Estimates for ideal, clean interfaces

CdSnAs2(100) [I-42d]/OsAs2(101) [Pnnm] stack | surrogate r²SCAN+rVV10 | work per unit area to separate the interface into two free surfaces 1.54 J/m^2
Cr(110)/Mg-terminated cubic perovskite-structured KMgF3(001) interface | surrogate r²SCAN+rVV10 (remark: this method failed a lab check: a work of adhesion's change between two substrates) | reversible work per unit area to separate the interface into two free surfaces 0.6 J/m^2
ScTaO4(010) [P2/c]/MgTa2O6(101) [P4_2/mnm] stack | surrogate r²SCAN+rVV10 | work per unit area to separate the interface into two free surfaces 1.35 J/m^2
BeSe(110) [F-43m]/CuInTe2(110) [I-42d] stack | surrogate r²SCAN+rVV10 | work per unit area to separate the interface into two free surfaces 0.21 J/m^2
Im-3m Na(110) on Fm-3m K2Se(111) | surrogate r²SCAN+rVV10 (remark: this method failed a lab check: work of separation) | work per unit area to separate the interface into two free surfaces 0.18 J/m^2
ScRh3(100) [Pm-3m]/YCo5(10-10) [P6/mmm] stack | surrogate r²SCAN+rVV10 | work per unit area to separate the interface into two free surfaces 4.16 J/m^2
CoPt(001) [P4/mmm]/SrRuO3(010) [Pnma] stack | surrogate r²SCAN+rVV10 | work per unit area to separate the interface into two free surfaces 3.4 J/m^2
RbCl(110) [Fm-3m]/ScAuSn(110) [F-43m] stack | surrogate r²SCAN+rVV10 | work per unit area to separate the interface into two free surfaces 0.79 J/m^2
NbSi2(10-10) [P6_222]/IrSb3(110) [Im-3] stack | surrogate r²SCAN+rVV10 (remark: this method failed a lab check: work of separation) | work per unit area to separate the interface into two free surfaces 2.69 J/m^2
Fd-3m PrPt2(110) on Pm-3m TmTl(100) | surrogate r²SCAN+rVV10 | work per unit area to separate the interface into two free surfaces 3.46 J/m^2
Pm-3m ScPd3(111) on C2/m NbTe2(20-1) | surrogate r²SCAN+rVV10 | work per unit area to separate the interface into two free surfaces 1.63 J/m^2
Cu(100) [Fm-3m]/SrNb2O6(011) [P2_1/c] stack | surrogate r²SCAN+rVV10 (remark: this method failed a lab check: work of separation) | work per unit area to separate the interface into two free surfaces 0.71 J/m^2
Cd(0001) on Al2O3(01−12) (corundum structure) | surrogate r²SCAN+rVV10 (remark: this method failed a lab check: a work of adhesion's change between two substrates) | reversible work per unit area to separate the interface into two free surfaces 0.56 J/m^2
Fm-3m Ir(100) on P63/mmc WS2(0001) | surrogate r²SCAN+rVV10 (remark: this method failed a lab check: work of separation) | work per unit area to separate the interface into two free surfaces 1.66 J/m^2
ScGe2(010) [Cmcm]/Nb3Ge(100) [Pm-3n] stack | surrogate r²SCAN+rVV10 | work per unit area to separate the interface into two free surfaces 3.48 J/m^2
C(0001) [P6_3/mmc]/TiRu(111) [Pm-3m] stack | surrogate r²SCAN+rVV10 | work per unit area to separate the interface into two free surfaces 1.45 J/m^2
Fm-3m Pd(100) on P42/nmc HfO2(001) | surrogate r²SCAN+rVV10 (remark: this method failed a lab check: work of separation) | work per unit area to separate the interface into two free surfaces 1.3 J/m^2
Ca3PN(100) [Pm-3m]/ScN(100) [Fm-3m] stack | surrogate r²SCAN+rVV10 | work per unit area to separate the interface into two free surfaces 1.07 J/m^2
Pm-3n Nb3Pt(100) on P6/mmm YB2(10-11) | surrogate r²SCAN+rVV10 | work per unit area to separate the interface into two free surfaces 3.62 J/m^2
Mo2C(010) [Pbcn]/Y2BiO2(001) [I4/mmm] stack | surrogate r²SCAN+rVV10 | work per unit area to separate the interface into two free surfaces 2.72 J/m^2
P63/mcm Hf5Ge3(10-10) on Fd-3m HfMo2(100) | surrogate r²SCAN+rVV10 | work per unit area to separate the interface into two free surfaces 4.25 J/m^2
SrSnO3(010) [Pnma]/AgCuS(010) [Cmcm] stack | surrogate r²SCAN+rVV10 | work per unit area to separate the interface into two free surfaces 0.95 J/m^2
Pm-3m KZnF3(100) on R-3m RbTmS2(0001) | surrogate r²SCAN+rVV10 | work per unit area to separate the interface into two free surfaces 0.39 J/m^2
Mo(110) [Im-3m]/SiSe2(100) [Ibam] stack | surrogate r²SCAN+rVV10 (remark: this method failed a lab check: work of separation) | work per unit area to separate the interface into two free surfaces 2.45 J/m^2
Pm-3m Pd3Sn(100) on I4/mmm WSi2(001) | surrogate r²SCAN+rVV10 | work per unit area to separate the interface into two free surfaces 4.24 J/m^2
WSi2(001) [I4/mmm]/BiFeO3(11-20) [R3c] stack | surrogate r²SCAN+rVV10 (remark: this method failed a lab check: work of separation) | work per unit area to separate the interface into two free surfaces 2.58 J/m^2
P-6m2 WC(10-10) on Pbca ZnSb(010) | surrogate r²SCAN+rVV10 (remark: this method failed a lab check: work of separation) | work per unit area to separate the interface into two free surfaces 1.62 J/m^2
Mo3Si(100) [Pm-3n]/Ag2O(100) [Pn-3m] stack | surrogate r²SCAN+rVV10 (remark: this method failed a lab check: work of separation) | work per unit area to separate the interface into two free surfaces 3.9 J/m^2
HoTe(100) [Fm-3m]/SrRuO3(010) [Pnma] stack | surrogate r²SCAN+rVV10 | work per unit area to separate the interface into two free surfaces 3.39 J/m^2
P4/mmm MnPt(110) on Fd-3m YIr2(111) | surrogate r²SCAN+rVV10 | work per unit area to separate the interface into two free surfaces 3.59 J/m^2
FeRh(100) [Pm-3m]/NbRu(111) [P4/mmm] stack | surrogate r²SCAN+rVV10 | work per unit area to separate the interface into two free surfaces 4.5 J/m^2
LaSn3(110) [Pm-3m]/CaZrO3(100) [Pnma] stack | surrogate r²SCAN+rVV10 (remark: this method failed a lab check: work of separation) | work per unit area to separate the interface into two free surfaces 1.02 J/m^2